crystal & symmetry & system & functional & remark & result \\
\hline
Ga(010) on MgWO4(010) (wolframite structure) & - & - & ML-r²SCAN+rVV10 & this method failed a lab check & W_sep 0.47 J m⁻² \\
amorphous SrSiYOx (Sr:Si:Y = 40:34:26) & - & - & an ML model of a learned potential & - & mass density (ρ) 4.07 g/cm^3 \\
orthorhombic TmKS2 & P212121 & - & ML-DFT (r2SCAN) & - & static dielectric constant ε_0 11.7 \\
amorphous Si54H34Mg12 at 2.630 g/cm³ & - & - & ML-r²SCAN+rVV10 & a learned potential made the glass & E-modulus 123 GPa \\
rhombohedral CsMoF6(01-12) surface & R-3 & - & ML-r²SCAN+U & - & IP 6.39 eV \\
rhombohedral Ca2HfSnN4 & R-3m & - & ML-DFT (r2SCAN) & - & bulk modulus B 168 GPa \\
orthorhombic Sr3Se2S(103) surface & Immm & from the bulk band edges & ML-hybrid DFT (HSE06) & - & IP 5.04 eV \\
Ni(100)/1L α-In2Se3 (octahedral In down) junction & - & - & ML-r²SCAN+rVV10 & - & work of adhesion W_adh for rigid separation 4.27 J m⁻² \\
orthorhombic SrB2Te4 & Cccm & V_Te, at the defect's most favorable μ limit & ML-r²SCAN+rVV10 with HSE06 band edges & further charges may be stable & formation energy ΔE_f with the Fermi level at the center of the bandgap 3.11 eV \\
cubic Na7NbO6 & P213 & neutral V_O, O-rich limit & ML-r²SCAN+rVV10 & - & ΔE_f 5.53 eV \\
Ti–Hf glass (79 at.% Ti and 21 at.% Hf, ρ = 2.230 g/cm³) & - & - & ML-DFT (r2SCAN) & a learned potential made the glass & static relative permittivity ε_r 16.5 \\
monoclinic (H3O)Cd(HCl)I2Cl & C2/m & - & ML-r²SCAN+rVV10 & - & hole eff. mass 1.54 mₑ \\